ML-r2SCAN+rVV10 shifted to the HSE06 gap gives Ba<sub>2</sub>GeBr<sub>6</sub> (space group No. 14) a reciprocal dispersive power of 20. ML-r2SCAN+rVV10 shifted to the HSE06 gap gives C<sub>8</sub>H<sub>12</sub>CdN<sub>6</sub>O<sub>4</sub>S<sub>2</sub> (space group No. 14) a reciprocal dispersive power of 26. ML-r2SCAN shifted to the HSE06 gap + spin-orbit coupling predicts that PoO<sub>4</sub>Te (space group No. 46) has a reciprocal dispersive power of 14. ML-r2SCAN+rVV10 shifted to the HSE06 gap predicts that ZrRb<sub>2</sub>Br<sub>4</sub>Cl<sub>2</sub> (space group No. 12) has a reciprocal dispersive power of 19. ML-r2SCAN shifted to the HSE06 gap predicts that Rb<sub>2</sub>SbF<sub>5</sub> (space group No. 63) has a reciprocal dispersive power of 44. ML-r2SCAN+rVV10 shifted to the HSE06 gap predicts that C<sub>13</sub>H<sub>17</sub>NO<sub>3</sub>S<sub>3</sub> (space group No. 2) has a reciprocal dispersive power of 19. ML-r2SCAN+rVV10 shifted to the HSE06 gap predicts that Ge<sub>9</sub>H<sub>9</sub>NO<sub>2</sub>S (space group No. 2) has a reciprocal dispersive power of 8. ML-r2SCAN+rVV10 shifted to the HSE06 gap gives Se<sub>14</sub>H<sub>14</sub>O<sub>4</sub> (space group No. 2) a reciprocal dispersive power of 6.3. ML-r2SCAN+rVV10 shifted to the HSE06 gap predicts that Li8SiO6 (space group P63cm) has a reciprocal dispersive power of 64. ML-r2SCAN+rVV10 shifted to the HSE06 gap predicts that PtSrCl<sub>6</sub> (space group No. 166) has a reciprocal dispersive power of 12. ML-r2SCAN+rVV10 shifted to the HSE06 gap gives Rb8Mg3HgTe8 (space group Ibam) a reciprocal dispersive power of 8. ML-r2SCAN+rVV10 shifted to the HSE06 gap predicts that KNaBeBr4 (space group P21/m) has a reciprocal dispersive power of 40. ML-r2SCAN shifted to the HSE06 gap gives Pb<sub>5</sub>PdC<sub>4</sub>S<sub>3</sub>O<sub>16</sub> (space group No. 6) a reciprocal dispersive power of 26. ML-r2SCAN shifted to the HSE06 gap gives CsMnZnF6 (space group P312) a reciprocal dispersive power of 54. ML-r2SCAN+rVV10 shifted to the HSE06 gap gives Ba<sub>2</sub>Te<sub>2</sub>S<sub>5</sub> (space group No. 2) a reciprocal dispersive power of 6. ML-r2SCAN+rVV10 shifted to the HSE06 gap gives HgKFrBr<sub>4</sub> (space group No. 4) a reciprocal dispersive power of 19. ML-r2SCAN shifted to the HSE06 gap + spin-orbit coupling predicts that NaI (space group No. 1) has a reciprocal dispersive power of 23. ML-r2SCAN+rVV10 shifted to the HSE06 gap predicts that Bi3Sc5O12 (space group Pnma) has a reciprocal dispersive power of 23. ML-r2SCAN+rVV10 shifted to the HSE06 gap predicts that YbNaFr<sub>2</sub>Cl<sub>6</sub> (space group No. 225) has a reciprocal dispersive power of 42. ML-r2SCAN+U shifted to the HSE06 gap predicts that ZrHg<sub>2</sub>F<sub>8</sub> (space group No. 28) has a reciprocal dispersive power of 42. ML-r2SCAN+rVV10 shifted to the HSE06 gap gives KSbH<sub>2</sub>Cl<sub>8</sub> (space group No. 2) a reciprocal dispersive power of 21. ML-r2SCAN shifted to the HSE06 gap gives ordered NaGaSe<sub>1.5</sub>S<sub>0.5</sub> (space group No. 5) a reciprocal dispersive power of 13. ML-r2SCAN+U+rVV10 shifted to the HSE06 gap predicts that FeCs<sub>3</sub>I<sub>5</sub> (space group No. 140) has a reciprocal dispersive power of 18. ML-r2SCAN+rVV10 shifted to the HSE06 gap gives HfBaTe<sub>2</sub>AsS<sub>7</sub> (space group No. 52) a reciprocal dispersive power of 7. ML-r2SCAN+U+rVV10 shifted to the HSE06 gap predicts that Be<sub>2</sub>Cu<sub>3</sub>O<sub>5</sub> (space group No. 131) has a reciprocal dispersive power of 13. ML-r2SCAN shifted to the HSE06 gap predicts that HfCs<sub>2</sub>As<sub>2</sub>O<sub>6</sub> (space group No. 63) has a reciprocal dispersive power of 34. ML-r2SCAN+rVV10 shifted to the HSE06 gap gives CaBePF (space group P4/nmm) a reciprocal dispersive power of 12. ML-r2SCAN+rVV10 shifted to the HSE06 gap predicts that Bi<sub>3</sub>MgBa<sub>6</sub>KTe<sub>3</sub> (space group No. 146) has a reciprocal dispersive power of 5.3. ML-r2SCAN shifted to the HSE06 gap + spin-orbit coupling predicts that K5Rb2Cu2Cl6F3 (space group Immm) has a reciprocal dispersive power of 42. ML-r2SCAN shifted to the HSE06 gap + spin-orbit coupling predicts that CaI<sub>2</sub> (space group No. 164) has a reciprocal dispersive power of 24. ML-r2SCAN shifted to the HSE06 gap gives OsSn<sub>11</sub>O<sub>24</sub> (space group No. 47) a reciprocal dispersive power of 22. ML-r2SCAN+rVV10 shifted to the HSE06 gap predicts that Pb<sub>2</sub>Ca<sub>3</sub>Br<sub>10</sub> (space group No. 166) has a reciprocal dispersive power of 22.